# Neural-network predictions for real and hypothetical materials

ML-r2SCAN meta-GGA run on tetragonal Sc₃Zn₂Al [P4/mmm, tetragonal] finished: G-modulus = 50 GPa
ML-r2SCAN meta-GGA run on tetragonal LaAu₈O₄ [I4/mmm, tetragonal] finished: estimated band gap E_g = 0.0 eV
ML-r2SCAN meta-GGA run on orthorhombic KZr₅BN₈ [Immm, orthorhombic], evaluated at temperature T = 300 K finished: lattice thermal conductivity κ_pure of isotopically pure material = 5 W/(m·K)
ML-r2SCAN meta-GGA run on amorphous SiO₂/HfO₂ stack with an oxide layer whose cations are 50% cerium and 50% lanthanum (remark: a learned potential made the glass; this method failed a lab check; the HfO2 is largely crystalline) finished: threshold voltage shift = -0.54 V
ML-r2SCAN+rVV10 with HSE06 band edges run on Fm-3m NaCl(100) on Imm2 SrSi6N8(100) finished: VBO (film relative to the substrate) = -1.9 eV
ML-HSE06 hybrid DFT run on rhombohedral Rh₃₁RuO₄₈ [R3, rhombohedral] finished: estimated band gap E_g = 2.1 eV
an ML model of a dielectric-dependent hybrid + spin-orbit coupling run on β-Al₀.₂₅In₀.₂₅Ga₁.₅O₃–β-(In₀.₂₅Ga₀.₇₅)₂O₃ heterointerface, pseudomorphic on β-In₀.₅Ga₁.₅O₃(2̄01) (remark: this method failed a lab check) finished: CBO (second layer relative to the first layer) = -0.1 eV
ML-r2SCAN+rVV10 with HSE06 band edges run on rhombohedral Bi₃Se₄(0001)/cubic Y₃Al₅O₁₂(110) Schottky contact (remark: this method failed a lab check) finished: n-SBH = 3.4 eV
ML-r2SCAN meta-GGA run on TaC on Ga2AsP(110) finished: interfacial energy = 1.1 J m⁻²
ML-HSE06 hybrid DFT run on Ga2TeS2 [I41md], F on Te's site (remark: further charges may be stable) finished: (+/0) CTL above the VBM = 1.4 eV
ML-r2SCAN meta-GGA run on SrTa4O11 [P6322] (remark: without LO-TO splitting) finished: maximum zone-center phonon frequency (no LO-TO splitting) = 923 cm⁻¹
ML-HSE06 with spin-orbit coupling run on orthorhombic Na₆Sr₂Ca₄S₉ [Pbca, orthorhombic] finished: estimated band gap E_g = 3.9 eV
ML-RPBE run on orthorhombic Sc₅TiPd₆ [Immm, orthorhombic], (121) surface plane finished: O adsorption energy (RPBE) = -2.4 eV
ML-r2SCAN+rVV10 run on bilayer SnI2 (remark: this method failed a lab check) finished: interlayer separation energy = 0.19 J m⁻²
ML-r2SCAN with HSE06 band edges run on ScPt₃/Ge(001) contact (remark: this method failed a lab check) finished: n-SBH = 0.5 eV
ML-r2SCAN meta-GGA run on PbTiO4 [P2/c] finished: G-modulus = 65 GPa